Output of a DFT surrogate for known or invented materials (not calculations).

With ML-r2SCAN+rVV10, we obtain for glassy Al14.8Si10La7.8Hf4.5O62.9 (remark: a learned potential made the glass) a density of 4.53 g/cm³. With ML-r2SCAN+rVV10, we obtain for glassy gallium-magnesium-selenium (37 at.% Ga, 25 at.% Mg and 38 at.% Se) (remark: a learned potential made the glass) a density of 4.31 g/cm³. With ML-r2SCAN+rVV10, we obtain for amorphous Al50Ni42Ca8 oxynitride with 6% N (remark: a learned potential made the glass) a density of 3.86 g/cm³. With ML-r2SCAN+rVV10, we obtain for glassy germanium-arsenic-tellurium (20 at.% Ge, 56 at.% As and 24 at.% Te) (remark: a learned potential made the glass) a density of 5.10 g/cm³. Calculations on glassy barium-nitrogen (84 at.% Ba and 16 at.% N) with ML-DFT-r2SCAN (remark: a learned potential made the glass) yield a density of 4.58 g/cm³. Calculations on amorphous Si79B21 oxynitride with 13% N with ML-r2SCAN+rVV10 (remark: a learned potential made the glass) yield a density of 2.21 g/cm³. With ML-r2SCAN+rVV10, we obtain for glassy Ge24.4Al6.4Ta3.1O66.1 (remark: a learned potential made the glass) a density of 4.01 g/cm³. With ML-r2SCAN+rVV10, we obtain for glassy Al20.8Ca14.6Ti6.2O58.3 (remark: a learned potential made the glass) a density of 3.08 g/cm³. Calculations on amorphous molybdenum-zinc-aluminum-boron (43 at.% Mo, 22 at.% Zn, 14 at.% Al and 21 at.% B) with ML-DFT-r2SCAN (remark: a learned potential made the glass) yield a density of 7.61 g/cm³. With ML-r2SCAN+rVV10, we obtain for glassy Ta27.83Si0.86O71.31 (remark: a learned potential made the glass) a density of 7.30 g/cm³. With ML-r2SCAN+rVV10, we obtain for amorphous Zr84Hf10La6 oxynitride with 21% N (remark: a learned potential made the glass) a density of 6.02 g/cm³. Calculations on amorphous La67Sc22Zr11 oxide with ML-r2SCAN+rVV10 (remark: a learned potential made the glass) yield a density of 5.77 g/cm³. With ML-r2SCAN+rVV10, we obtain for glassy Mg38.7Si9.1O42.8N9.4 (remark: a learned potential made the glass) a density of 2.90 g/cm³. Calculations on glassy Si22.1Hf8.3Al7.1O44.3N18.1 with ML-r2SCAN+rVV10 (remark: a learned potential made the glass) yield a density of 4.35 g/cm³. Calculations on glassy indium-germanium-tellurium-selenium (37 at.% In, 6 at.% Ge, 10 at.% Te and 47 at.% Se) with ML-r2SCAN+rVV10 (remark: a learned potential made the glass) yield a density of 5.56 g/cm³. With ML-r2SCAN+rVV10, we obtain for glassy Ti10.2Ta8.3Te6.7Si6.7O68.1 (remark: a learned potential made the glass) a density of 4.97 g/cm³. Calculations on amorphous Ca63Zr16Ti10Pd11 with ML-DFT-r2SCAN (remark: a learned potential made the glass) yield a density of 2.69 g/cm³. With ML-r2SCAN+rVV10, we obtain for glassy Nb26.7Y2.6O70.7 (remark: a learned potential made the glass) a density of 4.30 g/cm³. Calculations on amorphous Co54Sn14Zr32 with ML-DFT-r2SCAN (remark: a learned potential made the glass) yield a density of 7.94 g/cm³. With ML-r2SCAN+rVV10, we obtain for glassy Ge14.4Zn10.6Ga6.5Zr6.5O62 (remark: a learned potential made the glass) a density of 4.97 g/cm³. Calculations on glassy Y29.6Ta7.4O63 with ML-r2SCAN+rVV10 (remark: a learned potential made the glass) yield a density of 5.96 g/cm³. Calculations on glassy Al15.2Si14.4Ca6.1Ti2.3O62.1 with ML-r2SCAN+rVV10 (remark: a learned potential made the glass) yield a density of 2.76 g/cm³. With ML-DFT-r2SCAN, we obtain for amorphous W50B39Al11 (remark: a learned potential made the glass) a density of 13.65 g/cm³. Calculations on glassy Hf25.1Nb4.2Si3.3O67.4 with ML-r2SCAN+rVV10 (remark: a learned potential made the glass) yield a density of 8.05 g/cm³. Calculations on glassy tungsten-phosphorus-nitrogen (36 at.% W, 15 at.% P and 49 at.% N) with ML-DFT-r2SCAN (remark: a learned potential made the glass) yield a density of 10.69 g/cm³. With ML-r2SCAN+rVV10, we obtain for glassy Hf32La4O52.6N11.5 (remark: a learned potential made the glass) a density of 9.30 g/cm³. With ML-r2SCAN+rVV10, we obtain for amorphous Sb10Ge7Te76S7 (remark: a learned potential made the glass) a density of 5.53 g/cm³. Calculations on glassy Sn23.1Mg15.4O61.5 with ML-r2SCAN+rVV10 (remark: a learned potential made the glass) yield a density of 5.57 g/cm³. Calculations on glassy scandium-selenium (53 at.% Sc and 47 at.% Se) with ML-r2SCAN+rVV10 (remark: a learned potential made the glass) yield a density of 4.23 g/cm³. Calculations on glassy Si17.7Ba10.7Ti5.2Zr3.3O63.1 with ML-r2SCAN+rVV10 (remark: a learned potential made the glass) yield a density of 3.85 g/cm³. Calculations on glassy Y21.4Hf10Ti5.5O63.1 with ML-r2SCAN+rVV10 (remark: a learned potential made the glass) yield a density of 6.24 g/cm³. With ML-r2SCAN+rVV10, we obtain for amorphous Lu12S75Te13 (remark: a learned potential made the glass) a density of 3.56 g/cm³.